Machine-learning estimates, not calculations

orthorhombic FeAl₃Si₂(001)/cubic Ir(100) was studied in ML-r2SCAN+rVV10, where its work per unit area to separate the interface into two free surfaces equals 5.51 J/m2.